Estimates for ideal, clean interfaces

We ran ML-predicted r2SCAN+rVV10 on the Pt(111)/PrMg(110) interface and found that its interfacial work of separation is 4.1 J/m².
We ran ML-predicted r2SCAN+rVV10 on the MoSi2(001)/TiB(101) interface and found that its interfacial work of separation is 4.4 J/m².
We ran ML-predicted r2SCAN+rVV10 on the AuZn(100)/CaCrO4(100) interface (remark: this method failed a lab check: work of separation) and found that its interfacial work of separation is 1.1 J/m².
When Fm-3m ZrB12(100) on Fd-3m HfW2(110) is calculated with ML-predicted r2SCAN+rVV10, the interfacial work of separation is 5.8 J/m².
We ran ML-predicted r2SCAN+rVV10 on the BaAl2O4(0001)/YAlO3(110) interface and found that its interfacial work of separation is 2.2 J/m².
When the TiN(001)/TiAl-terminated Ti3AlN(001) interface is calculated with ML-predicted r2SCAN+rVV10 (remark: this method has passed no lab check, and failed one on pairs that react), the interfacial work of separation is 2.1 J/m².
We ran ML-predicted r2SCAN+rVV10 on the HfS3(001)/KAuO2(010) interface and found that its interfacial work of separation is 0.2 J/m².
When Cmcm CaAg(010) on Pnma FeB(001) is calculated with ML-predicted r2SCAN+rVV10, the interfacial work of separation is 2 J/m².
We ran ML-predicted r2SCAN+rVV10 on the NiAs(10-10)/LaYO3(001) interface (remark: this method failed a lab check: work of separation) and found that its interfacial work of separation is 1.1 J/m².
We ran ML-predicted r2SCAN+rVV10 on the SrZnF4(001)/Sb2S3(100) interface and found that its interfacial work of separation is 0.3 J/m².
We ran ML-predicted r2SCAN+rVV10 on the Zr(10-10)/BeO(0001)A interface (remark: this method failed a lab check: work of separation) and found that its interfacial work of separation is 2.4 J/m².
When the VP(10-10)/PbSe(100) interface is calculated with ML-predicted r2SCAN+rVV10 (remark: this method failed a lab check: work of separation), the interfacial work of separation is 0.8 J/m².